Estimated by a model fitted to DFT

{"formula": "TaLiO3", "sg": "R3c", "case": "migration of the As_O–V_O pair, rhombohedral, singly negative", "xc": "ML-predicted r²SCAN", "migration barrier [eV]": 3.58}
{"formula": "SiC", "sg": "F-43m", "case": "Ni migration by the interstitial mechanism, 3C, charge +2", "xc": "ML-estimated r²SCAN", "migration barrier [eV]": 2.84}
{"formula": "YOF", "sg": "R-3m", "case": "Hf migration by the interstitial mechanism, rhombohedral, charge +4", "xc": "ML-estimated r²SCAN", "migration barrier [eV]": 2.14}
{"formula": "GaSb", "sg": "F-43m", "case": "Li migration by the vacancy mechanism, zinc-blende, on Ga's site, paired with a vacancy of Ga, charge +1", "xc": "ML-estimated r²SCAN", "migration barrier [eV]": 1.21}
{"formula": "HfSiO4", "sg": "I41/amd", "case": "Pd migration by the interstitial mechanism, zircon-type, charge +1", "xc": "ML-r²SCAN", "migration barrier [eV]": 0.44}
{"formula": "Sc2O3", "sg": "Ia-3", "case": "interstitial rhenium (Re_i) diffusion, bixbyite, triply positive", "xc": "estimated HSE", "migration barrier [eV]": 2.36}
{"formula": "Ge", "case": "interstitial iodine (I_i) diffusion, singly positive", "xc": "ML-predicted HSE", "migration barrier [eV]": 1.69}
{"formula": "ZrO2", "sg": "P21/c", "case": "Pd migration by the interstitial mechanism, monoclinic, charge +4", "xc": "ML-predicted r²SCAN", "migration barrier [eV]": 3.39}
{"formula": "La2O3", "sg": "P-3m1", "case": "interstitial bromine (Br_i) diffusion, hexagonal, singly positive", "xc": "ML-predicted r²SCAN", "migration barrier [eV]": 1.14}
{"formula": "Al2O3", "sg": "R-3c", "case": "Re migration by the interstitial mechanism, corundum, charge +3", "xc": "ML-estimated r²SCAN", "migration barrier [eV]": 4.11}
{"formula": "CdTe", "case": "interstitial nitrogen (N_i) diffusion, net charge 0", "xc": "surrogate HSE", "migration barrier [eV]": 0.92}
{"formula": "InGaAs2", "sg": "P-4m2", "case": "W migration by the interstitial mechanism, ordered zinc-blende, charge +1", "xc": "ML-HSE", "migration barrier [eV]": 0.88}
{"formula": "ZrSiO4", "sg": "I41/amd", "case": "vanadium migration by the interstitial mechanism, zircon-type, charge +3", "xc": "estimated r²SCAN", "migration barrier [eV]": 0.81}
{"formula": "WS2", "sg": "P63/mmc", "case": "Te migration by the interstitial mechanism, bulk 2H, charge 0", "xc": "surrogate r²SCAN", "migration barrier [eV]": 1.03}
{"formula": "BAs", "sg": "F-43m", "case": "interstitial zirconium (Zr_i) diffusion, zinc-blende, net charge 0", "xc": "ML-estimated r²SCAN", "migration barrier [eV]": 2.67}
{"formula": "In2O3", "sg": "Ia-3", "case": "interstitial germanium (Ge_i) diffusion, bixbyite, net charge +4", "xc": "ML-predicted r²SCAN", "migration barrier [eV]": 1.49}
{"formula": "Ga2O3", "sg": "C2/m", "case": "migration of the Re_Ga–V_Ga pair, β-phase, singly positive", "xc": "ML-HSE", "migration barrier [eV]": 3.08}
{"formula": "GaP", "case": "migration of the Si_Ga–V_Ga pair, doubly negative", "xc": "ML-estimated r²SCAN", "migration barrier [eV]": 2.55}
{"formula": "BN", "sg": "P63/mmc", "case": "interstitial chromium (Cr_i) diffusion, hexagonal, doubly positive", "xc": "surrogate r²SCAN", "migration barrier [eV]": 0.45}
{"formula": "Al5Y3O12", "sg": "Ia-3d", "case": "interstitial iron (Fe_i) diffusion, garnet, net charge 0", "xc": "ML-estimated r²SCAN", "migration barrier [eV]": 0.46}
{"formula": "HfO2", "sg": "P21/c", "case": "interstitial nitrogen (N_i) diffusion, monoclinic, triply negative", "xc": "ML-estimated r²SCAN", "migration barrier [eV]": 2.33}
{"formula": "GaAs", "sg": "F-43m", "case": "Nb migration by the interstitial mechanism, zinc-blende, charge +2", "xc": "estimated r²SCAN", "migration barrier [eV]": 1.84}
{"formula": "CaF2", "sg": "Fm-3m", "case": "interstitial gallium (Ga_i) diffusion, fluorite-type, singly positive", "xc": "ML-predicted HSE", "migration barrier [eV]": 1.07}
{"formula": "NiSi2", "sg": "Fm-3m", "case": "interstitial hydrogen (H_i) diffusion, fluorite-type", "xc": "surrogate r²SCAN", "migration barrier [eV]": 0.36}
{"formula": "W", "sg": "Im-3m", "case": "Ge migration by the vacancy mechanism, bcc, on W's site, paired with a vacancy of W", "xc": "ML-estimated r²SCAN", "migration barrier [eV]": 2.19}
{"formula": "BeO", "sg": "P63mc", "case": "Ti migration by the interstitial mechanism, wurtzite, charge 0", "xc": "estimated r²SCAN", "migration barrier [eV]": 1.28}
{"formula": "ZnO", "case": "interstitial phosphorus (P_i) diffusion, singly negative", "xc": "ML-r²SCAN", "migration barrier [eV]": 1.22}
{"formula": "Cu2O", "sg": "Pn-3m", "case": "Zn migration by the interstitial mechanism, cuprite, charge 0", "xc": "ML-estimated r²SCAN", "migration barrier [eV]": 0.43}
{"formula": "SiGe", "sg": "F-43m", "case": "interstitial palladium (Pd_i) diffusion, ordered zinc-blende, doubly positive", "xc": "estimated HSE", "migration barrier [eV]": 0.65}
{"formula": "Y2O3", "sg": "Ia-3", "case": "migration of the I_O–V_O pair, bixbyite, triply positive", "xc": "estimated r²SCAN", "migration barrier [eV]": 2.27}
{"formula": "YF3", "sg": "Pnma", "case": "migration of the S_F–V_F pair, orthorhombic, doubly positive", "xc": "ML-estimated HSE", "migration barrier [eV]": 0.91}
{"formula": "GeO2", "sg": "P3121", "case": "interstitial niobium (Nb_i) diffusion, α-quartz, net charge 0", "xc": "estimated r²SCAN", "migration barrier [eV]": 0.99}